crystal	symmetry	case	theory	remark	result
CrNiO$_7$S	P2$_1$, No. 4	-	ML-r2SCAN+U	-	K$_0$ 44.2 GPa
KTa$_x$Sb$_{1-x}$O$_3$ (x = 0.75)/PbTiO$_3$ interface, (001) orientation, at the in-plane lattice constant of GdScO$_3$	-	-	an ML model of a dielectric-dependent hybrid+SOC	this method failed a lab check	conduction band offset of PbTiO$_3$ with respect to KTa$_{0.75}$Sb$_{0.25}$O$_3$ -0.31 eV
(001)-oriented Li$_2$O$_3$Ta surface	Fddd, No. 70	from the bulk band edges	ML-HSE	-	ionisation energy 2.86 eV
film of orthorhombic Si$_2$N$_2$O(100) on tetragonal V$_3$B$_2$(201)	-	-	ML-r2SCAN+rVV10	this method failed a lab check	separation work 3.79 J/m^2
CaHfO$_3$/La$_x$Y$_{1-x}$LuO$_3$ (x = 0.5) interface, (001) orientation, at the in-plane lattice constant of Sr$_{0.5}$Pb$_{0.5}$HfO$_3$	-	-	an ML model of a dielectric-dependent hybrid+SOC	this method failed a lab check	valence band offset of CaHfO$_3$ with respect to La$_{0.5}$Y$_{0.5}$LuO$_3$ -0.88 eV
A15 tungsten	-	Ba at infinite dilution	ML-r²SCAN	-	impurity solution energy relative to its pure element 7.35 eV
Fe(110) on top of Hf-terminated HfB$_2$(0001) (aluminium diboride type)	-	-	ML-r2SCAN+rVV10	this method failed a lab check	ideal work of separation (W$_{sep}$) 4.84 J/m^2
LaPd3 on ZnO(10-10)	-	-	ML-r2SCAN with HSE06 band edges	this method failed a lab check	Φ$_{Bn}$ -0.31 eV
Si$_{0.53}$B$_{0.41}$Y$_{0.06}$O$_{1.24}$N$_{0.35}$ glass	-	-	ML-r2SCAN with HSE06's shift	a learned potential made the glass; this method failed a lab check	predicted E$_g$ (Tauc) 5.49 eV
(100)-oriented PS$_4$SrTl surface	Pnma, No. 62	from the bulk band edges	ML-HSE	-	ionisation energy 5.84 eV
single-layer InSe/PdTe$_2$	-	-	ML-r2SCAN+rVV10 with HSE06 band edges	this method failed a lab check	Φ$_{Bn}$ 0.66 eV
MgRuO3	R-3c	(10-14) surface	ML-r²SCAN	-	surface energy σ 1.46 J/m^2
In$_{0.0625}$Al$_{0.6875}$Ga$_{0.25}$Sb/GaAs$_{1-x}$Sb$_x$ (x = 0.6875) interface, (110) orientation, at the in-plane lattice constant of InAs	-	-	ML-HSE06+SOC	this method failed a lab check	valence band offset of In$_{0.0625}$Al$_{0.6875}$Ga$_{0.25}$Sb with respect to GaAs$_{0.3125}$Sb$_{0.6875}$ -0.14 eV
amorphous Si67Ga22Na11 oxide	-	-	ML-r2SCAN+rVV10	a learned potential made the glass	density (d) 2.70 g/cm³
Ag(111) on top of NbN(001) (rock salt type)	-	-	ML-r2SCAN+rVV10	this method failed a lab check	ideal work of separation (W$_{sep}$) 1.58 J/m^2
single-layer PdSe$_2$/W(110)	-	-	ML-r2SCAN+rVV10 with HSE06 band edges	this method failed a lab check	Φ$_{Bn}$ 1.14 eV
hexagonal CdS(0001)A covered by cubic Ir(111)	-	-	ML-r2SCAN+rVV10 with HSE06 band edges	this method failed a lab check	Φ$_{Bn}$ 0.72 eV
(101)-oriented Bi$_4$Ca$_2$Sn surface	I4/mmm, No. 139	-	ML-RPBE	-	oxygen adsorption energy calculated with the RPBE functional -0.21 eV
bilayer InGaO3	-	-	ML-r2SCAN+rVV10	this method failed a lab check	interfacial work of separation 0.378 J/m^2
LaLuO$_3$/BaTiO$_3$ interface, (001) orientation, at the in-plane lattice constant of BaSn$_{0.5}$Ti$_{0.5}$O$_3$	-	-	an ML model of a dielectric-dependent hybrid+SOC	this method failed a lab check	conduction band offset of BaTiO$_3$ with respect to LaLuO$_3$ -3.57 eV
Ag3Mo on amorphous HfO2 with 4.5 O/nm² between them	-	-	ML-r²SCAN	a learned potential made the glass	work per unit area to separate the interface without relaxation 2.53 J/m^2
La2Os5Si4	Fmmm	-	ML-HSE	-	predicted band gap E$_g$ 0.00 eV
Ga$_6$Li$_2$Na$_4$S$_3$Se$_9$	I$\bar{4}$3m, No. 217	-	ML-r²SCAN	-	r2SCAN electronic dielectric constant 4.83
ClF$_6$LaTi	P4/nmm, No. 129	-	ML-r²SCAN	-	electron effective mass m* 14.7 m0